Calculated results with some random noise added

approximate HSE06 hybrid DFT predicts that C replacing O complexed with Ge replacing Ga in β-Ga2O3 in C2/m, #12 has a binding energy for (C_O–Ge_Ga)[+] formed from C_O[0] + Ge_Ga[+] (positive means attraction) of 0.31 eV.

approximate HSE06 hybrid DFT gives Hf replacing Al complexed with H at an interstitial site in wurtzite AlN in P6_3mc, #186 a binding energy for (Hf_Al–H_i)[−] formed from Hf_Al[0] + H_i[−] (positive means attraction) of 0.77 eV.

approximate HSE06 hybrid DFT gives Sc replacing Hf complexed with Ti replacing Hf in monoclinic HfO2 in P2_1/c, #14 a binding energy for neutral defects (positive means attraction) of 0.48 eV.

approximate HSE06 hybrid DFT predicts that Al replacing Ga complexed with a Ga-site vacancy in wurtzite GaN has a binding energy for (Al_Ga–V_Ga)[+] formed from Al_Ga[0] + V_Ga[+] (positive means attraction) of 0.04 eV.